Estimated by a model fitted to DFT

ML-predicted HSE06 hybrid DFT predicts that Pt on C's site next to a vacancy of C in C (Fd-3m) has an E_bind for Pt_C (q = -1) + V_C (q = -1) -> (Pt_C–V_C) (q = -2) (positive if bound) of 8.16 eV.
ML-predicted HSE06 hybrid DFT gives Ti_Al–Si_Al in theta-alumina an E_bind for neutral pair from neutral constituents (positive if bound) of 1.2 eV.
estimated HSE06 hybrid DFT gives F_O–Be_Sn in rutile tin dioxide an E_bind for Be_Sn (q = -1) + F_O (q = +1) -> (Be_Sn–F_O) (q = 0) (positive if bound) of 1.21 eV.
surrogate HSE06 hybrid DFT gives Nb_Ti–Mo_Ti in anatase titanium dioxide an E_bind for neutral pair from neutral constituents (positive if bound) of -0.01 eV.
estimated HSE06 hybrid DFT gives V_O–Te_O in m-zirconia an E_bind for Te_O (q = 0) + V_O (q = 0) -> (Te_O–V_O) (q = 0) (positive if bound) of 0.89 eV.
estimated HSE06 hybrid DFT gives Ni on Al's site next to interstitial Cl in wurtzite AlN (P63mc) an E_bind for Ni_Al (q = 0) + Cl_i (q = +1) -> (Ni_Al–Cl_i) (q = +1) (positive if bound) of 0.76 eV.
surrogate HSE06 hybrid DFT predicts that In_Ga–Hf_Ga in wurtzite gallium nitride has an E_bind for EF at the CBM (positive if bound) of 0.02 eV.
estimated HSE06 hybrid DFT gives Be_i–F_O in monoclinic hafnium oxide (P21/c) an E_bind for F_O (q = +1) + Be_i (q = 0) -> (F_O–Be_i) (q = +1) (positive if bound) of 0.14 eV.